Sb(0001) in contact with Al-terminated Ti₂AlC(0001)
functional: ML-r2SCAN+rVV10
remark: this method failed a lab check
angle of contact: 0 °

Ag₂NaSbSe₄ in I4̄2m, tetragonal
functional: ML-DFT (r2SCAN)
vibrational free energy F_vib at T = 600 K: -237 meV atom⁻¹

LiLa₂In₃F₁₂ in R3̄m, rhombohedral
functional: ML-r2SCAN shifted to the HSE06 gap
predicted optical absorption onset relative to Eg: 0.150 eV

La10Si5Cl4F6 in P-3m1
functional: ML-DFT (r2SCAN)
inverse volume compressibility: 50 GPa